Zr10Cu5Si2Sb4P4 (Cm) was studied in ML-r2SCAN, where its optical reflectivity R at 450 nm equals 45.9 %.

Within ML-r2SCAN, NaVO2(SO4) (P212121) is found to have an E-modulus of 52 GPa.